Machine-learning estimates, not calculations

| Compound | Theory | Remark | Work of separation [J/m²] |
|---|---|---|---|
| Fd-3m HfW2(111) on Fm-3m Rh(111) | ML-estimated r2SCAN+rVV10 | - | 6.16 |
| hexagonal Zn(0001)/orthorhombic Cs2S(101) | ML-estimated r2SCAN+rVV10 | this method failed a lab check: work of separation | 0.51 |
| tetragonal YB4(100)/hexagonal NbAu2(10-10) | ML-estimated r2SCAN+rVV10 | - | 3.36 |
| hexagonal WC(11-20)/trigonal AlAsO4(01-12) | ML-estimated r2SCAN+rVV10 | this method failed a lab check: work of separation | 2.27 |
| TiAl(101) in contact with Mo2N(101) (anti-anatase type) | ML-estimated r2SCAN+rVV10 | this method has passed no lab check, and failed one on pairs that react | 4.21 |
| tetragonal FePt(001)/monoclinic ZnV2O6(201) | ML-estimated r2SCAN+rVV10 | this method failed a lab check: work of separation | 2.44 |
| cubic Au(110)/tetragonal V8N(100) | ML-estimated r2SCAN+rVV10 | - | 3.9 |
| cubic Ag(110)/rhombohedral YOF(0001) | ML-estimated r2SCAN+rVV10 | this method failed a lab check: work of separation | 0.46 |